{"formula": "ZrLaPd2In4", "sg": "Amm2, #38", "xc": "ML-r2SCAN", "mean interband ε2 from 800 to 2500 nm": 34.4}
{"formula": "Li6TiGeAsSe7", "sg": "F-43m, #216", "xc": "ML-r2SCAN", "mean interband ε2 from 800 to 2500 nm": 2.2}
{"formula": "V3O2B", "sg": "P4132", "xc": "ML-r2SCAN", "mean interband ε2 from 800 to 2500 nm": 39.4}
{"formula": "In5BiTe5", "sg": "C2/m, #12", "xc": "ML-r2SCAN+rVV10", "mean interband ε2 from 800 to 2500 nm": 19.2}
{"formula": "Li2LaCu4", "sg": "P6_222, #180", "xc": "ML-r2SCAN", "mean interband ε2 from 800 to 2500 nm": 47.3}
{"formula": "GdPd5As2", "sg": "Immm, #71", "xc": "ML-r2SCAN", "mean interband ε2 from 800 to 2500 nm": 35.1}
{"formula": "In2BPd4Pt4", "sg": "P6_3mc, #186", "xc": "ML-r2SCAN", "mean interband ε2 from 800 to 2500 nm": 46.4}
{"formula": "Sc4Cu9Ni2RuW2", "sg": "P6_3/mmc, #194", "xc": "ML-r2SCAN", "mean interband ε2 from 800 to 2500 nm": 49.0}
{"formula": "LaBa", "sg": "Cmcm, #63", "xc": "ML-r2SCAN", "mean interband ε2 from 800 to 2500 nm": 35.9}
{"formula": "LaScSi2", "sg": "Amm2, #38", "xc": "ML-r2SCAN", "mean interband ε2 from 800 to 2500 nm": 20.8}
{"formula": "niobium monotelluride", "sg": "Cm, #8", "xc": "ML-r2SCAN", "mean interband ε2 from 800 to 2500 nm": 18.6}
{"formula": "Ba2Al8Cu5Rh3", "sg": "Pmm2, #25", "xc": "ML-r2SCAN+rVV10", "mean interband ε2 from 800 to 2500 nm": 39.0}
{"formula": "Rh4Pt2Ge2B", "sg": "I4/mmm, #139", "xc": "ML-r2SCAN", "mean interband ε2 from 800 to 2500 nm": 30.0}
{"formula": "Al2CrSi8Ge2Mo15", "sg": "P4mm", "xc": "ML-r2SCAN", "mean interband ε2 from 800 to 2500 nm": 43.4}
{"formula": "ZrZn2Pt", "sg": "P4/mmm, #123", "xc": "ML-r2SCAN", "mean interband ε2 from 800 to 2500 nm": 31.0}
{"formula": "Y2Si2NiP2Pt", "sg": "Amm2, #38", "xc": "ML-r2SCAN", "mean interband ε2 from 800 to 2500 nm": 21.4}
{"formula": "La6TeS2O3", "sg": "Imm2, #44", "xc": "ML-r2SCAN", "mean interband ε2 from 800 to 2500 nm": 24.0}
{"formula": "Ca4Ga2Si3Ag10Au12", "sg": "R-3m", "xc": "ML-r2SCAN", "mean interband ε2 from 800 to 2500 nm": 48.5}
{"formula": "Zr4AgPt", "sg": "P4/mmm, #123", "xc": "ML-r2SCAN", "mean interband ε2 from 800 to 2500 nm": 40.6}
{"formula": "SrNi2Cu", "sg": "P63/mmc", "xc": "ML-r2SCAN", "mean interband ε2 from 800 to 2500 nm": 16.0}
{"formula": "Lu4SiTeSe2", "sg": "R3m, #160", "xc": "ML-r2SCAN+rVV10", "mean interband ε2 from 800 to 2500 nm": 11.1}
{"formula": "Ca2RhGa2", "sg": "C2/m, #12", "xc": "ML-r2SCAN", "mean interband ε2 from 800 to 2500 nm": 34.0}
{"formula": "F8Ag3V2", "sg": "Cmmm, #65", "xc": "ML-r2SCAN", "mean interband ε2 from 800 to 2500 nm": 0.1}
{"formula": "Y6C2O2P", "sg": "C2/m", "xc": "ML-r2SCAN", "mean interband ε2 from 800 to 2500 nm": 9.2}